Machine-learning estimates, not calculations

{"compound": "film of CaCu5-type ThIr5 (0001) on rhombohedral Al2O3 (01-12)", "method": "ML-estimated r²SCAN+rVV10", "remark": "this method failed a lab check: work of separation", "work of interfacial separation [J/m^2]": 2.05}
{"compound": "film of hexagonal Ru (10-11) on scheelite-type SrZnF4 (101)", "method": "ML-estimated r²SCAN+rVV10", "remark": "this method failed a lab check: work of separation", "work of interfacial separation [J/m^2]": 1.12}